# Learned estimates of DFT results for possibly hypothetical materials

[ML-r²SCAN with HSE06's shift] Al₀.₅₉Mg₀.₄₁Ox glass (remark: a learned potential made the glass; this method failed a lab check): predicted Tauc gap = 4.94 eV
[ML-r²SCAN with HSE06's shift] Ge–As–Te–Se glass (32 at.% Ge, 37 at.% As, 4 at.% Te and 27 at.% Se) (remark: a learned potential made the glass; this method failed a lab check): predicted Tauc gap = 0.79 eV
[ML-r²SCAN with HSE06's shift] aluminum silicon boron yttrium oxynitride glass (Al₀.₅₆Si₀.₂₅B₀.₁₁Y₀.₀₈O₁.₃₇₁N₀.₁₆₉) (remark: a learned potential made the glass; this method failed a lab check): predicted Tauc gap = 5.69 eV
[ML-r²SCAN with HSE06's shift] Hf₀.₃₇Ta₀.₃₄Nb₀.₂₉Ox glass (remark: a learned potential made the glass; this method failed a lab check): predicted Tauc gap = 4.42 eV
[ML-r²SCAN with HSE06's shift] amorphous Zn36Ge30Mo28In6 oxide (remark: a learned potential made the glass; this method failed a lab check): predicted Tauc gap = 4.00 eV
[ML-r²SCAN with HSE06's shift] amorphous Sr61Y39 oxide (remark: a learned potential made the glass; this method failed a lab check): predicted Tauc gap = 4.26 eV
[ML-r²SCAN with HSE06's shift] SiMgGeOx glass (Si:Mg:Ge = 78:17:5) (remark: a learned potential made the glass; this method failed a lab check): predicted Tauc gap = 6.01 eV
[ML-r²SCAN with HSE06's shift] amorphous S51Mg49 oxide (remark: a learned potential made the glass; this method failed a lab check): predicted Tauc gap = 6.69 eV
[ML-r²SCAN with HSE06's shift] aluminum scandium oxide glass (Sc/(Al+Sc) = 0.21) (remark: a learned potential made the glass; this method failed a lab check): predicted Tauc gap = 5.93 eV
[ML-r²SCAN with HSE06's shift] Hf₀.₅₇Ba₀.₁₉Y₀.₁₃Pb₀.₁₁Ox glass (remark: a learned potential made the glass; this method failed a lab check): predicted Tauc gap = 4.24 eV
[ML-r²SCAN with HSE06's shift] aluminum boron silicon oxynitride glass (Al₀.₅₂B₀.₂₈Si₀.₂O₁.₂₄₄N₀.₂₃₇) (remark: a learned potential made the glass; this method failed a lab check): predicted Tauc gap = 5.76 eV
[ML-r²SCAN with HSE06's shift] In–Sb–Se glass (20 at.% In, 32 at.% Sb and 48 at.% Se) (remark: a learned potential made the glass; this method failed a lab check): predicted Tauc gap = 0.65 eV
[ML-r²SCAN with HSE06's shift] amorphous Si63Y33B4 oxide (remark: a learned potential made the glass; this method failed a lab check): predicted Tauc gap = 6.52 eV
[ML-r²SCAN with HSE06's shift] amorphous Fe77Ge18Y5 oxide (remark: a learned potential made the glass; this method failed a lab check): predicted Tauc gap = 3.96 eV
[ML-r²SCAN with HSE06's shift] Bi–Ge–Sb–Se glass (22 at.% Bi, 43 at.% Ge, 18 at.% Sb and 17 at.% Se) (remark: a learned potential made the glass; this method failed a lab check): predicted Tauc gap = 0.35 eV
[ML-r²SCAN with HSE06's shift] YSiOx glass (Y:Si = 84:16) (remark: a learned potential made the glass; this method failed a lab check): predicted Tauc gap = 5.50 eV
[ML-r²SCAN with HSE06's shift] Hf₀.₄₃Zr₀.₂Al₀.₂La₀.₁₇Ox glass (remark: a learned potential made the glass; this method failed a lab check): predicted Tauc gap = 5.44 eV
[ML-r²SCAN with HSE06's shift] Al₀.₅₁Mg₀.₄₁Si₀.₀₈Ox glass (remark: a learned potential made the glass; this method failed a lab check): predicted Tauc gap = 5.09 eV
[ML-r²SCAN with HSE06's shift] Si₀.₅₅Mg₀.₂₆Al₀.₁₉Ox glass (remark: a learned potential made the glass; this method failed a lab check): predicted Tauc gap = 6.18 eV
[ML-r²SCAN with HSE06's shift] amorphous Al61Y35Hf4 oxide (remark: a learned potential made the glass; this method failed a lab check): predicted Tauc gap = 5.77 eV
[ML-r²SCAN with HSE06's shift] amorphous Ga51As15Se34 (remark: a learned potential made the glass; this method failed a lab check): predicted Tauc gap = 1.23 eV
[ML-r²SCAN with HSE06's shift] amorphous Hf52Si28Ti10Ca10 oxide (remark: a learned potential made the glass; this method failed a lab check): predicted Tauc gap = 4.50 eV
[ML-r²SCAN with HSE06's shift] phosphorus tantalum oxynitride glass (P₀.₅₁Ta₀.₄₉ON) (remark: a learned potential made the glass; this method failed a lab check): predicted Tauc gap = 3.40 eV
[ML-r²SCAN with HSE06's shift] Hf₀.₃₆B₀.₃₅Ba₀.₁₅Si₀.₁₄Ox glass (remark: a learned potential made the glass; this method failed a lab check): predicted Tauc gap = 6.03 eV
[ML-r²SCAN with HSE06's shift] zirconium lanthanum yttrium aluminum oxynitride glass (Zr₀.₃₆La₀.₂₃Y₀.₂₂Al₀.₁₉O₀.₆₇₂N₀.₆₇₂) (remark: a learned potential made the glass; this method failed a lab check): predicted Tauc gap = 3.20 eV
[ML-r²SCAN with HSE06's shift] Ge–Te–S glass (35 at.% Ge, 37 at.% Te and 28 at.% S) (remark: a learned potential made the glass; this method failed a lab check): predicted Tauc gap = 0.74 eV
[ML-r²SCAN with HSE06's shift] TaZrCaOx glass (Ta:Zr:Ca = 76:18:6) (remark: a learned potential made the glass; this method failed a lab check): predicted Tauc gap = 4.72 eV
[ML-r²SCAN with HSE06's shift] In₀.₄₈Sn₀.₃₃Hf₀.₁₇Ge₀.₀₂Ox glass (remark: a learned potential made the glass; this method failed a lab check): predicted Tauc gap = 2.66 eV
[ML-r²SCAN with HSE06's shift] amorphous Si76Te24 oxynitride with 67% N (remark: a learned potential made the glass; this method failed a lab check): predicted Tauc gap = 3.26 eV
[ML-r²SCAN with HSE06's shift] amorphous In81Sb19 oxide (remark: a learned potential made the glass; this method failed a lab check): predicted Tauc gap = 2.13 eV
[ML-r²SCAN with HSE06's shift] amorphous Si57Mg34Pb9 oxynitride with 30% N (remark: a learned potential made the glass; this method failed a lab check): predicted Tauc gap = 4.46 eV
[ML-r²SCAN with HSE06's shift] B₀.₄₂Si₀.₂Zr₀.₂Y₀.₁₈Ox glass (remark: a learned potential made the glass; this method failed a lab check): predicted Tauc gap = 5.80 eV